Machine-learning estimates, not calculations

Task: estimate the ML-estimated r2SCAN+rVV10 result for Al(100) (Fm3̄m)/MoO₂(010) (P2₁/c).
Answer: work of separation W_sep 2.46 J/m^2

Task: estimate the ML-estimated r2SCAN+rVV10 result for Fm-3m Rh2P(111) on Pnma NiSi(011).
Answer: work of separation W_sep 2.91 J/m^2

Task: estimate the ML-estimated r2SCAN+rVV10 result for Ac(110) (Fm3̄m)/YSi₂(103) (I4₁/amd).
Answer: work of separation W_sep 1.82 J/m^2

Q: What does ML-estimated r2SCAN+rVV10 give for VIr₃(100) (Pm3̄m)/Ir(110) (Fm3̄m)?
A: The work of separation W_sep is 6.31 J/m^2.

Task: estimate the ML-estimated r2SCAN+rVV10 result for Sr(111) on TiC(110) (rock salt structure) (remark: this method has passed no lab check, and failed one on pairs that react).
Answer: work of separation W_sep 2.41 J/m^2

Task: estimate the ML-estimated r2SCAN+rVV10 result for HfN(100) (Fm3̄m)/Mg₂Ge(111) (Fm3̄m) (remark: this method failed a lab check: work of separation).
Answer: work of separation W_sep 1.09 J/m^2

Task: estimate the ML-estimated r2SCAN+rVV10 result for Ti₅Si₃(0001) (P6₃/mcm)/HfMo₂(100) (Fd3̄m).
Answer: work of separation W_sep 4.3 J/m^2

Task: estimate the ML-estimated r2SCAN+rVV10 result for P4/mbm Nb3B2(100) on P63mc CdS(10-10) (remark: this method failed a lab check: work of separation).
Answer: work of separation W_sep 2.17 J/m^2

Q: What does ML-estimated r2SCAN+rVV10 give for LaRu₂(100) (Fd3̄m)/TbN(100) (Fm3̄m) (remark: this method failed a lab check: work of separation)?
A: The work of separation W_sep is 2.19 J/m^2.

Task: estimate the ML-estimated r2SCAN+rVV10 result for Tc(0001) (P6₃/mmc)/KInTe₂(110) (I4/mcm) (remark: this method failed a lab check: work of separation).
Answer: work of separation W_sep 1.86 J/m^2

Task: estimate the ML-estimated r2SCAN+rVV10 result for NbC(100) (Fm3̄m)/ZrGe(110) (Pnma).
Answer: work of separation W_sep 1.97 J/m^2

Task: estimate the ML-estimated r2SCAN+rVV10 result for NdPt₂(111) (Fd3̄m)/Rh(111) (Fm3̄m).
Answer: work of separation W_sep 4.1 J/m^2

Task: estimate the ML-estimated r2SCAN+rVV10 result for Cs(100) (Im3̄m)/PrHg(100) (Pm3̄m).
Answer: work of separation W_sep 0.69 J/m^2

Q: What does ML-estimated r2SCAN+rVV10 give for P-6m2 TaN(10-10) on F-43m TaRuSb(100) (remark: this method failed a lab check: work of separation)?
A: The work of separation W_sep is 1.66 J/m^2.

Task: estimate the ML-estimated r2SCAN+rVV10 result for CaCN₂(011̄2) (R3̄m)/HfSe₃(101̄) (P2₁/m).
Answer: work of separation W_sep 0.7 J/m^2

Task: estimate the ML-estimated r2SCAN+rVV10 result for Nb₃Al₂C(110) (P4₁32)/W(110) (Pm3̄n).
Answer: work of separation W_sep 5.25 J/m^2

Q: What does ML-estimated r2SCAN+rVV10 give for P-62m CaP(10-10) on Fm-3m MnS(100)?
A: The work of separation W_sep is 1.09 J/m^2.

Q: What does ML-estimated r2SCAN+rVV10 give for Ru(101̄0) (P6₃/mmc)/CaH₂(100) (Pnma) (remark: this method failed a lab check: work of separation)?
A: The work of separation W_sep is 2.42 J/m^2.

Task: estimate the ML-estimated r2SCAN+rVV10 result for VIr₃(110) (Pm3̄m)/HgF₂(110) (Fm3̄m) (remark: this method failed a lab check: work of separation).
Answer: work of separation W_sep 2.98 J/m^2

Task: estimate the ML-estimated r2SCAN+rVV10 result for BaNbO₃(100) (Pm3̄m)/CuAlSe₂(110) (I4̄2d) (remark: this method failed a lab check: work of separation).
Answer: work of separation W_sep 0.99 J/m^2

Q: What does ML-estimated r2SCAN+rVV10 give for Pn-3m SiC2N4(100) on P213 RuSi(100)?
A: The work of separation W_sep is 1.51 J/m^2.

Q: What does ML-estimated r2SCAN+rVV10 give for PbTiO₃(110) (Pm3̄m)/ZnSe(110) (F4̄3m)?
A: The work of separation W_sep is 1.11 J/m^2.

Task: estimate the ML-estimated r2SCAN+rVV10 result for GeS(100) (Pnma)/Sb₂Te₃(0001) (R3̄m).
Answer: work of separation W_sep 0.32 J/m^2

Q: What does ML-estimated r2SCAN+rVV10 give for ScPd₃(111) (Pm3̄m)/WS₂(0001) (P6₃/mmc) (remark: this method failed a lab check: work of separation)?
A: The work of separation W_sep is 1.16 J/m^2.

Q: What does ML-estimated r2SCAN+rVV10 give for a Zr(0001) coating on rock salt-type NbC(110) (remark: this method has passed no lab check, and failed one on pairs that react)?
A: The work of separation W_sep is 5.03 J/m^2.

Q: What does ML-estimated r2SCAN+rVV10 give for Nb₂Se(001) (C2/m)/Al(110) (Fm3̄m)?
A: The work of separation W_sep is 1.08 J/m^2.

Task: estimate the ML-estimated r2SCAN+rVV10 result for YAg(100) (Pm3̄m)/Cu₆Sn₅(001) (C2/c).
Answer: work of separation W_sep 2.85 J/m^2

Task: estimate the ML-estimated r2SCAN+rVV10 result for Pm-3m ScAl3(100) on Fm-3m NaF(100) (remark: this method failed a lab check: work of separation).
Answer: work of separation W_sep 0.41 J/m^2

Task: estimate the ML-estimated r2SCAN+rVV10 result for W₂C(010) (Pbcn)/TiSe₂(0001) (P3̄m1).
Answer: work of separation W_sep 1.74 J/m^2

Task: estimate the ML-estimated r2SCAN+rVV10 result for Ir(111) (Fm3̄m)/Sr₂Ge(010) (Pnma) (remark: this method failed a lab check: work of separation).
Answer: work of separation W_sep 3.1 J/m^2

Task: estimate the ML-estimated r2SCAN+rVV10 result for an Y(0001) coating on FeB-type HfSi(210) (remark: this method has passed no lab check, and failed one on pairs that react).
Answer: work of separation W_sep 2.65 J/m^2

Q: What does ML-estimated r2SCAN+rVV10 give for Fm-3m VH2(111) on Cmc21 Cs2Se3(110) (remark: this method failed a lab check: work of separation)?
A: The work of separation W_sep is 0.7 J/m^2.